# Surrogate-model predictions for possibly hypothetical materials (not first-principles results)

We ran ML-r2SCAN+rVV10 on Sr12La6Co2Te15Rh (space group Cm) and found that its elastic modulus c$_{44}$ is 27 GPa.
We ran ML-r2SCAN on TiV2Te3 (space group P6322) and found that its elastic modulus c$_{44}$ is 53 GPa.
When TiPt$_2$O$_6$ (space group P$\bar{3}$1m, No. 162) is calculated with ML-r2SCAN, the elastic modulus c$_{44}$ is 133 GPa.
We ran ML-r2SCAN on Hf$_3$Au$_2$Li (space group C2/m, No. 12) and found that its elastic modulus c$_{44}$ is 67 GPa.
When Nb$_3$Ge$_2$ (space group P4/mmm, No. 123) is calculated with ML-r2SCAN, the elastic modulus c$_{44}$ is 104 GPa.
We ran ML-r2SCAN+rVV10 on Li$_2$CdGeTe$_4$ (space group I$\bar{4}$2m, No. 121) and found that its elastic modulus c$_{44}$ is 17 GPa.
When BaSr4ScGaRh (space group R3m) is calculated with ML-r2SCAN+rVV10, the elastic modulus c$_{44}$ is 6 GPa.
When TlPbSe$_2$ (space group C2/m, No. 12) is calculated with ML-r2SCAN+rVV10, the elastic modulus c$_{44}$ is 16 GPa.
When Cs$_8$V$_7$AsO$_{20}$F$_8$ (space group P1, No. 1) is calculated with ML-r2SCAN, the elastic modulus c$_{44}$ is 10 GPa.
When La$_2$AgIr$_4$Al$_3$ (space group Pnnm, No. 58) is calculated with ML-r2SCAN, the elastic modulus c$_{44}$ is 44 GPa.
We ran ML-r2SCAN on YHg (space group Pm$\bar{3}$m, No. 221) and found that its elastic modulus c$_{44}$ is 40 GPa.
When Tc4Bi3SbO14 (space group C2221) is calculated with ML-r2SCAN, the elastic modulus c$_{44}$ is 94 GPa.